Pb2TeS (R-3m), temperature: 300 / ML-r2SCAN+rVV10 / isotope-pure κ$_{ph}$ at T = 300 K, averaged over directions (BTE, r2SCAN): 1.1 W/m-K
hexagonal GdSeF (P6$_3$/mmc), temp. 300 K / ML-r²SCAN / isotopically pure lattice thermal conductivity: 5 W/m-K
Cs2MgCdTe5 (Cmce) / ML-r2SCAN+rVV10 / isotope-pure κ$_{ph}$ at T = 300 K, averaged over directions (BTE, r2SCAN): 0.5 W/m-K
orthorhombic LuInHgTe$_4$ (Imm2) / ML-r2SCAN+rVV10 / isotope-pure κ$_{ph}$ at T = 300 K, averaged over directions (BTE, r2SCAN): 0.9 W/m-K
BeMoO4 (I-4), temperature: 300 / ML-r2SCAN+rVV10 / isotope-pure κ$_{ph}$ at T = 300 K, averaged over directions (BTE, r2SCAN): 4 W/m-K
tetragonal lanthanum tantalate (I4$_1$/a), temp. 300 K / ML-r²SCAN / isotopically pure lattice thermal conductivity: 3 W/m-K
orthorhombic K$_{12}$Tl$_5$TeCl$_{21}$ (Pnma), temp. 300 K / ML-r2SCAN+rVV10 / isotopically pure lattice thermal conductivity: 0.4 W/m-K
orthorhombic LaGa$_3$(BO$_3$)$_4$ (I2$_1$2$_1$2$_1$), temp. 300 K / ML-r²SCAN / isotopically pure lattice thermal conductivity: 5 W/m-K
orthorhombic AgScSnS$_3$ (Cmcm), temp. 300 K / ML-r²SCAN / isotopically pure lattice thermal conductivity: 1.1 W/m-K
monoclinic RbLi2Bi3Te3S3 (No. 4) / ML-r²SCAN / isotope-pure κ$_{ph}$ at T = 300 K, averaged over directions (BTE, r2SCAN): 0.7 W/m-K
orthorhombic NaSr$_4$V$_3$CoO$_{13}$ (Cmmm), temp. 300 K / ML-r2SCAN+U / isotopically pure lattice thermal conductivity: 2.2 W/m-K
Al4Hf3O12 (P-1) / ML-r²SCAN / isotope-pure κ$_{ph}$ at T = 300 K, averaged over directions (BTE, r2SCAN): 6 W/m-K
triclinic CuNi$_2$(PO$_4$)$_2$ (P$\bar{1}$), temp. 300 K / ML-r2SCAN+U / isotopically pure lattice thermal conductivity: 10 W/m-K
rhombohedral LuAl(InO$_3$)$_2$ (R$\bar{3}$), temperature: 300 / ML-r²SCAN / isotope-pure κ$_{ph}$ at T = 300 K, averaged over directions (BTE, r2SCAN): 9 W/m-K
triclinic Y$_6$Bi$_{17}$WO$_{36}$ (P1), temp. 300 K / ML-r²SCAN / isotopically pure lattice thermal conductivity: 1.5 W/m-K
Cu2BeSiO4 (I-42m) / ML-r²SCAN / isotope-pure κ$_{ph}$ at T = 300 K, averaged over directions (BTE, r2SCAN): 7 W/m-K
triclinic Sb$_6$As$_{11}$S$_{19}$ (P$\bar{1}$) / ML-r2SCAN+rVV10 / isotope-pure κ$_{ph}$ at T = 300 K, averaged over directions (BTE, r2SCAN): 0.8 W/m-K
triclinic Sr$_6$TlV$_3$Fe$_2$O$_{18}$ (P1), temp. 300 K / ML-r2SCAN+U / isotopically pure lattice thermal conductivity: 1.2 W/m-K
orthorhombic barium yttrium oxide (Cmcm) / ML-r²SCAN / isotope-pure κ$_{ph}$ at T = 300 K, averaged over directions (BTE, r2SCAN): 7 W/m-K
tetragonal BeGa$_2$Te$_4$ (I$\bar{4}$), temperature: 300 / ML-r²SCAN / isotope-pure κ$_{ph}$ at T = 300 K, averaged over directions (BTE, r2SCAN): 8 W/m-K
monoclinic Lu$_4$SnPd$_2$O$_{12}$ (C2/m), temperature: 300 / ML-r²SCAN / isotope-pure κ$_{ph}$ at T = 300 K, averaged over directions (BTE, r2SCAN): 13 W/m-K
BaTiS3 (Cc) / ML-r²SCAN / isotope-pure κ$_{ph}$ at T = 300 K, averaged over directions (BTE, r2SCAN): 1.1 W/m-K
orthorhombic Sm$_2$SnS$_5$ (Pbam), temp. 300 K / ML-r²SCAN / isotopically pure lattice thermal conductivity: 3 W/m-K
tetragonal YCdSbO (P4/nmm) / ML-r²SCAN / isotope-pure κ$_{ph}$ at T = 300 K, averaged over directions (BTE, r2SCAN): 2.0 W/m-K
orthorhombic Ba$_7$Tl$_8$Ga$_4$Se$_{10}$S$_{14}$ (Pmn2$_1$), temp. 300 K / ML-r2SCAN+rVV10 / isotopically pure lattice thermal conductivity: 0.4 W/m-K
HfTiO4 (Pbcn), at 300 K / ML-r²SCAN / isotopically pure lattice thermal conductivity: 5 W/m-K
trigonal Ba$_6$Ca$_2$Ru$_3$TaO$_{18}$ (P3m1), temp. 300 K / ML-r²SCAN / isotopically pure lattice thermal conductivity: 2.0 W/m-K
orthorhombic ZnInAsSe (Pca2$_1$), temperature: 300 / ML-r2SCAN+rVV10 / isotope-pure κ$_{ph}$ at T = 300 K, averaged over directions (BTE, r2SCAN): 10 W/m-K
Cu2WO4 (P-1) / ML-r²SCAN / isotope-pure κ$_{ph}$ at T = 300 K, averaged over directions (BTE, r2SCAN): 1.2 W/m-K
Cs3BSe3 (R-3c) / ML-r2SCAN+rVV10 / isotope-pure κ$_{ph}$ at T = 300 K, averaged over directions (BTE, r2SCAN): 0.32 W/m-K
triclinic ThMo$_6$Se$_2$Te$_6$ (P$\bar{1}$), temperature: 300 / ML-r²SCAN / isotope-pure κ$_{ph}$ at T = 300 K, averaged over directions (BTE, r2SCAN): 1.8 W/m-K
triclinic In$_2$TeSe$_5$ (P$\bar{1}$) / ML-r2SCAN+rVV10 / isotope-pure κ$_{ph}$ at T = 300 K, averaged over directions (BTE, r2SCAN): 1.0 W/m-K